Output of a DFT surrogate for materials that may not exist (not first-principles results)

Formula & Symmetry & System & Theory & Remark & Result \\
\hline
amorphous Nb0.7Si0.2Ge0.1O2.35 & - & - & ML-r2SCAN+rVV10 & a learned potential made the glass & formation energy per atom -2.8 eV atom⁻¹ \\
BaBi2O4 & C2/m & - & ML-r²SCAN & without LO-TO splitting & highest Γ-point phonon frequency 620 cm^-1 \\
Al & Fm-3m, cubic & Sn as a dilute alloying solute & ML-r²SCAN & - & ΔH_sol (elemental solute reference) 1.1 eV \\
IrMo gate electrode on ZrO2 & - & - & ML-r²SCAN & a learned potential made the glass; this method failed a lab check & effective gate work function φm,eff 4.3 eV \\
LiCuBiSb & P-6m2, hexagonal & (11-22)-oriented surface & ML-r²SCAN & - & work function 4.1 eV \\
UGe4Al8 & P212121 & (101) surface & ML-r²SCAN & - & work function 4.3 eV \\
amorphous Si0.86Al0.09Ti0.05O1.96 & - & - & ML-HSE & a learned potential made the glass & estimated band gap including tail states 5.1 eV \\
Ar(111)/Sr2NI(0001) heterojunction & - & - & ML-r2SCAN+rVV10 with HSE06 band edges & - & VBO (film − the substrate) -5.0 eV \\
Li10Ba4O9 & P63mc, hexagonal & - & ML-r²SCAN & - & r2SCAN high-frequency relative permittivity 3.4 \\
La2RuAu & Amm2, orthorhombic & neutral vacant La site, in the lanthanum-rich limit & ML-r²SCAN & - & defect formation enthalpy ΔHf 2.8 eV \\
Y3Au3Bi4 & I-43d, cubic & substitutional C impurity at the Bi site & ML-r2SCAN+rVV10 with HSE06 band edges & further charges may be stable & trap level Et − Ev (+/0) 0.2 eV \\
Rb2K5O2Cl3 & I4/mmm, tetragonal & - & ML-r2SCAN+rVV10 & - & electron band mass 0.5 m₀ \\